Surrogate-model predictions

C40 TaGe₂(10-11)/ferroelectric orthorhombic ZrO₂(100) by surrogate r2SCAN+rVV10 (remark: this method failed a lab check: work of separation) -> separation work 1.29 J m-2
Pm-3m VIr3(100) on P4/nmm ZrS(001) by surrogate r2SCAN+rVV10 -> separation work 2.69 J m-2
P63/mmc La(0001) on Pm-3m TmTl(100) by surrogate r2SCAN+rVV10 -> separation work 2.35 J m-2
cubic Ca(100)/cubic Ir(100) by surrogate r2SCAN+rVV10 -> separation work 3.59 J m-2
face-centered cubic Ag(110)/cubic HfRu(110) by surrogate r2SCAN+rVV10 -> separation work 2.95 J m-2
Pnma Sb2S3(100) on Pm-3m CsCl(100) by surrogate r2SCAN+rVV10 -> separation work 0.22 J m-2
P6222 NbGe2(10-10) on F-43m LiZnP(110) by surrogate r2SCAN+rVV10 (remark: this method failed a lab check: work of separation) -> separation work 1.48 J m-2
tetragonal CoSn₂(101)/tetragonal Ba₄As₂O(001) by surrogate r2SCAN+rVV10 (remark: this method failed a lab check: work of separation) -> separation work 0.83 J m-2
cubic RbCaF₃(110)/cubic ScNiBi(110) by surrogate r2SCAN+rVV10 -> separation work 1.24 J m-2
I4/mcm W5Si3(110) on P63/mmc Lu(0001) by surrogate r2SCAN+rVV10 -> separation work 3.84 J m-2
cubic MgPd(111)/cubic CeO₂(111) by surrogate r2SCAN+rVV10 (remark: this method failed a lab check: work of separation) -> separation work 1.42 J m-2
emplectite BiCuS₂(001)/orthorhombic Bi₂O₂S(110) by surrogate r2SCAN+rVV10 -> separation work 0.53 J m-2
tetragonal Zr₃Te(101)/orthorhombic ScSi(010) by surrogate r2SCAN+rVV10 -> separation work 2.04 J m-2
perovskite GdScO₃(110)/cubic AlAs(110) by surrogate r2SCAN+rVV10 -> separation work 1 J m-2
baddeleyite-type HfO₂(−111)–NiAl(110) interface by surrogate r2SCAN+rVV10 (remark: this method failed a lab check: a work of adhesion's change between two substrates) -> ideal work of separation (W_sep) 1.03 J m-2
orthorhombic CaAg(001)/zinc-blende ZnTe(100) by surrogate r2SCAN+rVV10 (remark: this method failed a lab check: work of separation) -> separation work 1.33 J m-2
L12 CuAu₃(110)/orthorhombic perovskite SrRuO₃(100) by surrogate r2SCAN+rVV10 -> separation work 1.99 J m-2
cubic TaN(100)/cubic CaS(100) by surrogate r2SCAN+rVV10 (remark: this method failed a lab check: work of separation) -> separation work 0.83 J m-2
monoclinic SrBi₂O₄(100)/orthorhombic PdSe₂(001) by surrogate r2SCAN+rVV10 -> separation work 0.34 J m-2
hexagonal Ti(0001)/tetragonal Sn(101) by surrogate r2SCAN+rVV10 -> separation work 2.9 J m-2
perovskite YScO₃(110)/rhombohedral GaF₃(01-12) by surrogate r2SCAN+rVV10 -> separation work 1.83 J m-2
trigonal CaO₂H₂(0001)/cubic GaP(111)B by surrogate r2SCAN+rVV10 -> separation work 0.59 J m-2
Pnma Nb2C(201) on Fm-3m MgO(100) by surrogate r2SCAN+rVV10 (remark: this method failed a lab check: work of separation) -> separation work 1.68 J m-2
hexagonal PdTe(10-11)/trigonal TiSe₂(0001) by surrogate r2SCAN+rVV10 -> separation work 0.5 J m-2
BiOCl(001)–Pt₃Sn(111) interface by surrogate r2SCAN+rVV10 (remark: this method failed a lab check: a work of adhesion's change between two substrates) -> ideal work of separation (W_sep) 0.37 J m-2
tetragonal BaS₃(001)/cubic CdTe(110) by surrogate r2SCAN+rVV10 -> separation work 0.38 J m-2
α-W(110)/rhombohedral Bi₂Te₂S(0001) by surrogate r2SCAN+rVV10 (remark: this method failed a lab check: work of separation) -> separation work 1.65 J m-2
β-Mo₂N(101)/α-Ta(110) by surrogate r2SCAN+rVV10 -> separation work 4.72 J m-2
Cd(0001) on TiSi2(010) (C49 structure) by surrogate r2SCAN+rVV10 (remark: this method has passed no lab check, and failed one on pairs that react) -> ideal work of separation (W_sep) 1.46 J m-2
orthorhombic NbB(010)/D8m V₅Si₃(100) by surrogate r2SCAN+rVV10 -> separation work 6.22 J m-2
bcc Nb(110)/hcp Tl(10-11) by surrogate r2SCAN+rVV10 -> separation work 2.04 J m-2
P63/mmc BaNiO3(11-20) on P213 RuSi(100) by surrogate r2SCAN+rVV10 -> separation work 2.2 J m-2